Crystal, Symmetry, Theory, Result
Ag2 Ca1 S1 Se2 Si1 Te1, P1, ML-r2SCAN+rVV10, heat capacity per unit mass at constant volume and 298 K 0.310 kJ/(kg K)
Sc2Zn2Al intermetallic, Cmmm, ML-DFT-r2SCAN, 44 component of the elastic stiffness tensor in Voigt notation 63.4 GPa